Properties predicted by machine learning for materials that may not exist (not simulated directly)

| formula | symmetry | system | theory | remark | result |
|---|---|---|---|---|---|
| Al0.5Ga0.5As/In0.5Al0.3125Ga0.1875As on GaAs(001) | - | - | ML-HSE06 + spin-orbit coupling | this method failed a lab check | valence band offset of Al0.5Ga0.5As with respect to In0.5Al0.3125Ga0.1875As -0.3 eV |
| non-crystalline Nb0.5Si0.44Ta0.06Ox | - | - | ML-r2SCAN+rVV10 | a learned potential made the glass | formation energy relative to the pure elements -2.9 eV/atom |
| non-crystalline In0.8W0.16Sn0.04Ox | - | - | ML-r²SCAN | a learned potential made the glass | static dielectric constant 17 |
| Zn2InSbO6 | C2/c, No. 15 | carriers: electrons | ML-HSE06 with spin-orbit coupling where it matters, over all directions | - | electron band mass 0.26 m_e |
| Nd5Ir2O12 | Immm | - | ML-r²SCAN | 4f levels left out | predicted E_g 0.0 eV |
| hexagonal Ta2AlC(0001)/zircon-type NbBO4(100) | - | - | ML-r2SCAN+rVV10 | this method failed a lab check | interfacial work of separation 3.0 J m-2 |
| amorphous La13As10Sb77 | - | - | ML-r2SCAN+rVV10 | a learned potential made the glass | gravimetric density 6.2 g/cc |
| titanyl nitrate | P-3, No. 147 | - | ML-r2SCAN+rVV10 | - | predicted E_g 2.7 eV |
| Na8N2Te | I41md, No. 109 | interstitial N (N_i) | ML-HSE | further charges may be stable | donor level (0/+) above E_v 1.2 eV |
| Pb3S2F2 | I213, No. 199 | - | ML-r2SCAN+U | - | electron band mass 0.6 m_e |
| PtAu2SnO5 | P-1 | - | ML-r²SCAN | - | predicted E_g 0.0 eV |
| Hg2OS | P2 | - | ML-r2SCAN+rVV10 | - | electron band mass 0.4 m_e |
| NaZn3AlS5 | P212121 | (001) surface | ML-r2SCAN+rVV10 | - | ionization potential (IP) 5.8 eV |
| cubic Cu3Au(110)/M'-type GdTaO4(010) | - | - | ML-r2SCAN+rVV10 | this method failed a lab check | interfacial work of separation 0.9 J m-2 |
| Ca3Ni2O6 | R-3c, No. 167 | - | ML-HSE | - | predicted E_g 2.9 eV |
| Hg3CdTe4 | I-42m, No. 121 | - | ML-r2SCAN+rVV10 | - | predicted E_g 0.0 eV |